Machine-learning estimates, not calculations

estimated r2SCAN+rVV10 gives PdTe2(0001) grown on Nb5Te4(100) an interfacial work of separation of 0.36 J m⁻². estimated r2SCAN+rVV10 predicts that Immm Sr2PdO3(101) on Pnma SnS(100) has an interfacial work of separation of 0.86 J m⁻². estimated r2SCAN+rVV10 gives Pm-3m TbZn(100) on Fm-3m KCl(100) (remark: this method failed a lab check: work of separation) an interfacial work of separation of 0.34 J m⁻². estimated r2SCAN+rVV10 gives Pt(100) grown on ZrSi2(010) an interfacial work of separation of 5.31 J m⁻².